Surrogate-model predictions

We ran estimated r2SCAN+rVV10 on TaSe3(001)/Cu2SnTe3(010) and found that its work of separation is 0.31 J m-2.
When Co2MnSn(110)/In2O3(110) is calculated with estimated r2SCAN+rVV10 (remark: this method failed a lab check: work of separation), the work of separation is 1.97 J m-2.
We ran estimated r2SCAN+rVV10 on MgGeN2(100)/AlInN2(010) [wurtzite (10-10)] and found that its work of separation is 3.64 J m-2.
We ran estimated r2SCAN+rVV10 on ZrTe(11-20)/TiSi2(021) (Cmcm) and found that its work of separation is 1.63 J m-2.
We ran estimated r2SCAN+rVV10 on TaAs(101)/CoPt(100) and found that its work of separation is 4.16 J m-2.
When Cr3C2(001)/TaAs(103) is calculated with estimated r2SCAN+rVV10, the work of separation is 3.33 J m-2.
We ran estimated r2SCAN+rVV10 on SrHg(111)/YOF(0001) (remark: this method failed a lab check: work of separation) and found that its work of separation is 0.55 J m-2.
We ran estimated r2SCAN+rVV10 on Cu2SnTe3(010)/tetragonal PbTiO3(100) (remark: this method failed a lab check: work of separation) and found that its work of separation is 0.37 J m-2.
We ran estimated r2SCAN+rVV10 on the Na(110)/KBr(110) interface (remark: this method failed a lab check: a work of adhesion's change between two substrates) and found that its work of separation is 0.22 J m-2.
We ran estimated r2SCAN+rVV10 on TiAlN2(001) [rock salt (100)]/ZrCoBi(100) (remark: this method failed a lab check: work of separation) and found that its work of separation is 2.26 J m-2.
We ran estimated r2SCAN+rVV10 on Pr(0001)/RbTbSe2(11-20) (remark: this method failed a lab check: work of separation) and found that its work of separation is 1.23 J m-2.
We ran estimated r2SCAN+rVV10 on IrO2(110)/Os(10-10) and found that its work of separation is 3.01 J m-2.